Estimated by a model fitted to DFT

ML-r2SCAN+rVV10 run on Ce(001) on Ca-ended CaZrO3(010) (orthorhombic perovskite structure) (remark: this method failed a lab check: a work of adhesion's change between two substrates) finished: separation work = 1.4 J/m^2
ML-r2SCAN+rVV10 run on Mo3B2(100)/Pt(110) interface finished: ideal work of separation (W_sep) = 5.5 J/m^2